Properties predicted by machine learning for materials that may not exist:

Task: estimate the ML-r²SCAN+rVV10 result for MoAs (molybdenum monoarsenide) [Pnma].
Answer: heat of formation -0.3 eV atom⁻¹

Q: What does ML-r²SCANh give for Ba3TiZn9Hg3O17 [P1]?
A: The heat of formation is -1.8 eV atom⁻¹.